Machine-learning estimates, not calculations

InSe (0001) [R3m] covered by Pb3O4 (110) [Pbam]; ML-predicted r²SCAN+rVV10; work of separation: 0.3 J/m²